Machine-learning estimates, not calculations

Task: estimate the estimated HSE06 result for a N–Ni defect pair (N_O–Niᵢ) in hexagonal lanthanum(III) oxide.
Answer: complex binding energy (isolated defects minus complex) for (N_O-Niᵢ)⁵⁺ formed from N_O³⁺ + Niᵢ²⁺ -0.31 eV

Q: What does surrogate HSE06 give for a Cu–Ni defect pair (Cuᵢ–Niᵢ) in elemental silicon (Si)?
A: The complex binding energy (isolated defects minus complex) for E_F = E_v + E_g/2 is 0.12 eV.

Q: What does ML-HSE06 give for a P–vacancy defect pair (P_O–V_Al) in theta-aluminium oxide?
A: The complex binding energy (isolated defects minus complex) for (P_O-V_Al)³⁺ formed from P_O³⁺ + V_Al⁰ is 7.5 eV.

Q: What does ML-HSE06 give for a Be–Si defect pair (Be_Hf–Si_Hf) in hafnium zirconate (HfZrO₄) [Pc] (atomically ordered alloy)?
A: The complex binding energy (isolated defects minus complex) for (Be_Hf-Si_Hf)⁺ formed from Be_Hf⁰ + Si_Hf⁺ is 1.25 eV.

Task: estimate the ML-estimated HSE06 result for S on N's site next to interstitial K in wurtzite GaN [P63mc].
Answer: complex binding energy (isolated defects minus complex) for (S_N-Kᵢ)²⁺ formed from S_N⁺ + Kᵢ⁺ -0.45 eV

Q: What does ML-HSE06 give for a Nb–Sn defect pair (Nb_Si–Sn_Si) in beta-trisilicon tetranitride?
A: The complex binding energy (isolated defects minus complex) for neutral defects is 0.13 eV.

Q: What does surrogate HSE06 give for a Ca–W defect pair (Ca_Zr–W_Zr) in monoclinic zirconium oxide?
A: The complex binding energy (isolated defects minus complex) for (Ca_Zr-W_Zr)⁻ formed from Ca_Zr²⁻ + W_Zr⁺ is 0.62 eV.

Q: What does surrogate HSE06 give for an Ag–Al defect pair (Ag_C–Al_Si) in 4H-carborundum [P6₃mc]?
A: The complex binding energy (isolated defects minus complex) for (Ag_C-Al_Si)²⁺ formed from Ag_C²⁺ + Al_Si⁰ is 1.6 eV.

Task: estimate the ML-HSE06 result for a Li–Si defect pair (Li_Zn–Si_Zn) in zinc monoselenide (ZnSe).
Answer: complex binding energy (isolated defects minus complex) for (Li_Zn-Si_Zn)⁻ formed from Li_Zn⁻ + Si_Zn⁰ 0.2 eV

Task: estimate the ML-HSE06 result for a B–Sb defect pair (B_Ge–Sb_Ge) in germanium (Ge).
Answer: complex binding energy (isolated defects minus complex) for (B_Ge-Sb_Ge)⁰ formed from B_Ge⁻ + Sb_Ge⁺ 0.34 eV

Task: estimate the surrogate HSE06 result for a Fe–Sr defect pair (Fe_Hf–Sr_Hf) in o-hafnium dioxide [Pca2₁].
Answer: complex binding energy (isolated defects minus complex) for E_F = E_v + E_g/2 -0.08 eV

Task: estimate the ML-HSE06 result for a Co–Li defect pair (Coᵢ–Liᵢ) in hexagonal boron nitride.
Answer: complex binding energy (isolated defects minus complex) for (Coᵢ-Liᵢ)³⁺ formed from Coᵢ²⁺ + Liᵢ⁺ -1.65 eV

Q: What does ML-HSE06 give for a B–Si defect pair (B_Ga–Si_Ga) in β-gallia?
A: The complex binding energy (isolated defects minus complex) for (B_Ga-Si_Ga)²⁺ formed from B_Ga⁺ + Si_Ga⁺ is -0.13 eV.

Q: What does ML-HSE06 give for vanadium (V, which isn't a vacancy) on C's site next to a vacancy of C in C [Fd-3m]?
A: The complex binding energy (isolated defects minus complex) for (vanadium_C-V_C)²⁻ formed from vanadium_C⁻ + V_C⁻ is 8.13 eV.

Q: What does surrogate HSE06 give for Ca on Ge's site next to Te on O's site in alpha-quartz GeO2 [P3121]?
A: The complex binding energy (isolated defects minus complex) for (Ca_Ge-Te_O)⁻ formed from Ca_Ge⁻ + Te_O⁰ is 2.3 eV.

Task: estimate the ML-HSE06 result for a Cu–Na defect pair (Cuᵢ–Naᵢ) in α-quartz silicon(IV) oxide.
Answer: complex binding energy (isolated defects minus complex) for (Cuᵢ-Naᵢ)²⁻ formed from Cuᵢ⁻ + Naᵢ⁻ -0.01 eV